Estimates for ideal, clean interfaces

surrogate r2SCAN+rVV10 gives the FePt(100)/Zr5Al3C(10-10) interface an ideal work of separation (W_sep) of 4.18 J m-2. surrogate r2SCAN+rVV10 predicts that the TiSi2(010) [Fddd]/CuAlS2(101) interface (remark: this method failed a lab check: work of separation) has an ideal work of separation (W_sep) of 1.33 J m-2. surrogate r2SCAN+rVV10 gives the cubic LaAlO3(100)/Bi2SiO5(100) interface an ideal work of separation (W_sep) of 2.3 J m-2. surrogate r2SCAN+rVV10 gives the Ba(110)–Zr-terminated SrZrO3(010) (orthorhombic perovskite structure) interface (remark: this method failed a lab check: a work of adhesion's change between two substrates) a separation work of 1.31 J m-2. surrogate r2SCAN+rVV10 gives the TbZn(110)/AgTcO4(112) interface (remark: this method failed a lab check: work of separation) an ideal work of separation (W_sep) of 3.41 J m-2. surrogate r2SCAN+rVV10 gives the AlAs(110)/SrY2O4(001) interface an ideal work of separation (W_sep) of 1.12 J m-2. surrogate r2SCAN+rVV10 gives the Mo(110)–InTaO4(010) (wolframite structure) interface (remark: this method failed a lab check: a work of adhesion's change between two substrates) a separation work of 2.37 J m-2. surrogate r2SCAN+rVV10 gives Fd-3m Lu2Ti2O7(110) on Cc Cu2SiS3(010) an ideal work of separation (W_sep) of 1.1 J m-2. surrogate r2SCAN+rVV10 gives the BaNb7O9(001)/Ca4Al6O13(100) interface (remark: this method failed a lab check: work of separation) an ideal work of separation (W_sep) of 1.83 J m-2. surrogate r2SCAN+rVV10 predicts that the CoAl(110)–TaSi2(11−21) (C40 structure) interface (remark: this method has passed no lab check, and failed one on pairs that react) has a separation work of 3.58 J m-2. surrogate r2SCAN+rVV10 gives Cmcm Sr3Sn2O7(100) on Fm-3m PbS(100) an ideal work of separation (W_sep) of 1.18 J m-2. surrogate r2SCAN+rVV10 predicts that Im-3m Fe(110) on I4/mcm Mo5Ge3(110) has an ideal work of separation (W_sep) of 4.18 J m-2. surrogate r2SCAN+rVV10 predicts that Fm-3m Cu(111) on R3m InGaZnO4(11-20) (remark: this method failed a lab check: work of separation) has an ideal work of separation (W_sep) of 1.45 J m-2. surrogate r2SCAN+rVV10 gives the MnPd(001)/tetragonal YSi2(001) interface an ideal work of separation (W_sep) of 4.24 J m-2. surrogate r2SCAN+rVV10 gives the ThNi2(0001)/ThRh3(100) interface an ideal work of separation (W_sep) of 4.69 J m-2. surrogate r2SCAN+rVV10 gives the TiAl3(112)/TmAu(110) interface an ideal work of separation (W_sep) of 2.52 J m-2.